Compound & Symmetry & Case & Functional & Remark & Result \\
\hline
Hf$_{7}$TcO$_{16}$ & Fm-3m & - & ML-DFT-r2SCAN & - & electronic permittivity by r2SCAN 5.26 \\
YPt2Sn & Cmcm & - & ML-r2SCAN+rVV10 & - & shear modulus 48.9 GPa \\
amorphous 76ZrO$_{2}$·17Nb$_{2}$O$_{5}$·7HfO$_{2}$ & - & - & ML-r2SCAN with HSE06's shift & a learned potential made the glass; this method failed a lab check & estimated Tauc gap 4.40 eV \\
TlMnInF$_{6}$ & P312 & - & ML-r2SCAN+U & - & hole mass 5.8 m_e \\
2L-NbCoTe$_{4}$ & - & - & ML-r2SCAN+rVV10 & this method failed a lab check & work of separation 0.365 J/m² \\
a-SiO$_{2}$/a-HfO$_{2}$ interface with Be–W oxide interlayer (cation ratio 75:25) & - & - & ML-DFT-r2SCAN & a learned potential made the glass; this method failed a lab check; the HfO2 is largely crystalline & threshold shift 0.095 V \\
gallium (010)/Sn-terminated titanium tin carbide (0001) & - & - & ML-r2SCAN+rVV10 & this method failed a lab check & work of separation 1.66 J/m² \\
yttrium disilicide (YSi$_{2}$) & P4$_{2}$/mmc & - & ML-DFT-r2SCAN & - & phonon-limited resistivity at 300 K 24.4 μΩ cm \\
Ni$_{3}$GaSe$_{2}$ & P6$_{3}$/mmc & - & ML-DFT-r2SCAN & - & phonon-limited resistivity at 300 K 28.3 μΩ cm \\
amorphous Si59Al32Zr9 oxynitride with 35% N & - & - & ML-r2SCAN+rVV10 & a learned potential made the glass & formation energy -2.36 eV/atom \\
monolayer GaTe on CoSi2(110) & - & - & ML-r2SCAN+rVV10 & - & unrelaxed work of separation 0.65 J/m² \\
In0.125Al0.875As/Hg0.6875Zn0.3125Se on CdS(001) & - & - & ML-HSE06+SOC & this method failed a lab check & hole barrier from the first layer into the second -0.05 eV \\
monolayer GeSe on PdBi2 & - & - & ML-r2SCAN+rVV10 with HSE06 band edges & this method failed a lab check & electron barrier 0.73 eV \\
Ce$_{2}$H$_{2}$Br$_{3}$F & P3m1 & - & ML-r2SCAN+rVV10 & - & mean electron mass 33 m_e \\
C$_{13}$H$_{16}$N$_{4}$O$_{3}$ & P-1 & - & ML-r2SCAN+rVV10 & - & estimated band gap 2.68 eV \\
orthorhombic Rh₆DyGe₄ & Immm & (0 0 1) surface & ML-DFT-r2SCAN & - & surface energy 1.76 J/m2 \\
amorphous 78.6Ta$_{2}$O$_{5}$·21.4SiO$_{2}$ & - & - & an ML model of a learned potential & - & density 5.85 g/cm³ \\
RbLiNpS3 & Cmcm & at 300 K & ML-DFT-r2SCAN & - & isotopically pure lattice thermal conductivity 2.71 W/(m K) \\
monolayer SnSe on Ir(111) & - & - & ML-r2SCAN+rVV10 with HSE06 band edges & this method failed a lab check & electron barrier 0.77 eV \\
CuAlO2 & I-42d & interstitial Al & ML-r2SCAN with HSE06 band edges & further charges may be stable & transition level above valence band (0/-1) 2.31 eV \\
tricopper antimonide (Cu$_{3}$Sb) & Pmmn & (001)-oriented surface & ML-DFT-PBEsol & - & surface energy 0.46 J/m2 \\
aluminum nitride–germanium heterointerface, coherently strained to (001)-oriented GaAs & - & - & ML-HSE06+SOC & this method failed a lab check & hole barrier from the first layer into the second -1.99 eV \\
Na7AgSi4O12 & P1 & neutral O vacancy, O-rich & ML-DFT-r2SCAN & - & defect formation energy 4.82 eV \\
CuZn$_{4}$O$_{5}$ & I-4 & - & ML-DFT-r2SCAN & - & static permittivity 13.5 \\